Rough figures, taken from calculations and perturbed at random.

We consider an aluminum–sulfur defect pair (AlGa–SO) in monoclinic gallium(III) oxide (remark: Al_Ga–S_O(+6) can rearrange into a lower defect; Al_Ga–S_O(+6) may not be converged; the host may rearrange around Al_Ga–S_O(+6)), for which the approximate HSE metastable (6+/5+) charge transition level above the VBM is 0.3 eV.
For MoO3/HfNBr bilayer (remark: unreliable, as it has next to no gap), the Ec(top layer) - Ec(bottom layer) at the approximate r2SCAN+rVV10 with HSE06 band edges level of theory is about -2.27 eV.
Question: For vacancy-mediated indium diffusion on the beryllium sublattice in BeO (beryllia) (P63mc, wurtzite, 1- charge state), what is the upper bound on the 3D migration barrier in approximate r²SCAN? Answer: about 2.61 eV.
Within the approximate r²SCAN approximation, the W_sep (unrelaxed) for crystalline HfTi on amorphous ZrO2 (remark: a learned potential made the glass) takes the value about 4.19 J/m^2.
Based on approximate r²SCAN, the E_mig within the (0 0 1) plane for O(i) migration in MoS2 (molybdenum disulphide) (P63/mmc, bulk 2H, neutral charge state) is estimated at about 1.69 eV.
With the approximate r2SCAN+rVV10 functional, the separation work for Fm-3m Rb2Se(110) on R3m BaTiO3(11-20) works out to 1.78 J/m^2.
